Predictions of a model fitted to DFT for possibly hypothetical materials (not simulated directly).

Q: What does ML-r2SCAN give for amorphous Mg59As31La10 oxynitride with 34% N (remark: a learned potential made the glass)?
A: The formation energy is -2.08 eV per atom.

Task: estimate the ML-r2SCAN+rVV10 result for the (11-21) facet of BiAu4Y (P6/mmm, No. 191).
Answer: surface energy 0.95 J/m²

Q: What does ML-r2SCAN give for the (100) surface of Ti3TaO (Pm-3m)?
A: The work function is 3.63 eV.

Task: estimate the ML-r2SCAN with hybrid band edges result for ZrTe2 deposited on GaN (remark: a learned potential made the glass; this method failed a lab check).
Answer: conduction-edge offset (insulator relative to the semiconductor) 0.89 eV

Task: estimate the ML-r2SCAN result for CuCa2As3 (Fmmm, No. 69).
Answer: plasma frequency ωp 3.18 eV

Q: What does ML-r2SCAN give for the P impurity in HCP Co at T = 550 K?
A: The free energy change per solute atom on segregation from the bulk to grain boundaries is -0.80 eV.

Q: What does ML-r2SCAN give for Ir3Zn8Zr3 (Immm, No. 71)?
A: The plasma frequency ωp is 3.32 eV.

Q: What does ML-r2SCAN give for CoNa2Ba2O2Se2 (I4/mmm, No. 139)?
A: The estimated VBM–CBM gap is 1.54 eV.

Q: What does ML-r2SCAN give for Ir/W site exchange in IrWP (P-62m, No. 189) (charge: 0)?
A: The energy cost of swapping two nearby atoms is 1.61 eV.

Task: estimate the ML-r2SCAN+rVV10 result for a-(SiO2)0.649(B2O3)0.264(Y2O3)0.088 (remark: a learned potential made the glass).
Answer: formation energy -2.92 eV per atom

Task: estimate the ML-r2SCAN result for TaNdO4 (Pbca, No. 61).
Answer: heat of formation -3.49 eV per atom

Task: estimate the ML-r2SCAN result for the (201) facet of AlCuPt4Fe2 (P4/mmm, No. 123).
Answer: work function 4.78 eV

Q: What does ML-HSE06 give for interstitial Tl in TlPO(SO4)2 (P212121) (remark: further charges may be stable)?
A: The (+/0) charge transition level above the VBM is 3.80 eV.

Q: What does ML-r2SCAN give for an amorphous SiO2/HfO2 stack with an oxide layer whose cations are 50% holmium and 50% scandium (remark: a learned potential made the glass; this method failed a lab check; the HfO2 is largely crystalline)?
A: The ΔVth is -0.247 V.

Task: estimate the ML-r2SCAN+rVV10 result for orthorhombic LaRh(010)/D019 Ti3Al(0001) (remark: this method failed a lab check).
Answer: work of separation W_sep 2.49 J/m²

Task: estimate the ML-r2SCAN result for the (11-20) facet of IrLaH6 (R-3m, No. 166).
Answer: ionization potential (IP) 6.01 eV